formula, symmetry, system, theory, remark, result
"melt-quenched amorphous C-Si (26 at.% Si, balance C, density 2.982 g/cm³)", -, -, ML-r2SCAN+rVV10, a learned potential made the glass, formation energy 0.52 eV/atom
melt-quenched amorphous Ti0.82Y0.18O1.91, -, -, ML-r2SCAN+rVV10, a learned potential made the glass, Young's modulus 124 GPa
Ta2IrPd, P4/mmm, -, ML-r2SCAN, -, plasma frequency 6.69 eV
NdMn3O12, Pbcn, -, ML-r2SCAN, without LO-TO splitting, highest zone-center phonon frequency 1125 cm-1
magnesium cadmium tungsten fluoride Mg3CdW4F16, Cmmm, (100) surface, ML-r2SCAN+U, -, surface energy 0.61 J/m2
melt-quenched amorphous lanthanum boron silicon oxynitride (La0.55B0.23Si0.22O0.805N0.537), -, -, ML-r2SCAN+rVV10, a learned potential made the glass, Young's modulus 80 GPa
cubic copper(100)/trigonal hafnium disulfide (0001) contact, -, -, ML-r2SCAN+rVV10 with HSE06 band edges, this method failed a lab check, electron barrier 0.23 eV
amorphous Si66N34 at 2.591 g/cm³, -, -, ML-r2SCAN, a learned potential made the glass, static dielectric constant 13.4